## NbPt2 contact on AlGaSb2(110)
ML-r2SCAN with HSE06 band edges results
remark: this method failed a lab check
Schottky barrier Φn: 0.47 eV

## VAu2 contact on GaSb(001)
ML-r2SCAN with HSE06 band edges results
remark: this method failed a lab check
Schottky barrier Φn: 0.45 eV

## LaPb3 contact on Si(111), with segregated Sb
ML-r2SCAN with HSE06 band edges results
remark: this method failed a lab check
Schottky barrier Φn: 0.30 eV

## RhSi on GaAs(110)
ML-r2SCAN with HSE06 band edges results
remark: this method failed a lab check
Schottky barrier Φn: 0.67 eV

## ScRe2 contact on diamond(110)
ML-r2SCAN with HSE06 band edges results
remark: this method failed a lab check
Schottky barrier Φn: 4.21 eV

## W5Si3 contact on c-BN(110)
ML-r2SCAN with HSE06 band edges results
remark: this method failed a lab check
Schottky barrier Φn: 3.00 eV

## MgLa contact on α-Ga2O3(0001)
ML-r2SCAN with HSE06 band edges results
remark: this method failed a lab check
Schottky barrier Φn: -0.13 eV

## Hf on GaN(10-10)
ML-r2SCAN with HSE06 band edges results
remark: this method failed a lab check
Schottky barrier Φn: 0.67 eV

## Zr2Si contact on ZnO(000-1)
ML-r2SCAN with HSE06 band edges results
remark: this method failed a lab check
Schottky barrier Φn: 0.13 eV

## HfPt3 contact on InGaP2(001)
ML-r2SCAN with HSE06 band edges results
remark: this method failed a lab check
Schottky barrier Φn: 0.83 eV

## Hf2Cu on Ge(111)
ML-r2SCAN with HSE06 band edges results
remark: this method failed a lab check
Schottky barrier Φn: 0.47 eV

## NbAl3 contact on AlGaSb2(110)
ML-r2SCAN with HSE06 band edges results
remark: this method failed a lab check
Schottky barrier Φn: 0.36 eV

## RuAl contact on 4H-SiC(0001)
ML-r2SCAN with HSE06 band edges results
remark: this method failed a lab check
Schottky barrier Φn: 1.65 eV

## TaNi3 on InAlAs2(001)
ML-r2SCAN with HSE06 band edges results
remark: this method failed a lab check
Schottky barrier Φn: 0.65 eV

## CaAg contact on Si(001), with segregated W
ML-r2SCAN with HSE06 band edges results
remark: this method failed a lab check
Schottky barrier Φn: 0.34 eV

## PtAl2 on diamond(110)
ML-r2SCAN with HSE06 band edges results
remark: this method failed a lab check
Schottky barrier Φn: 4.43 eV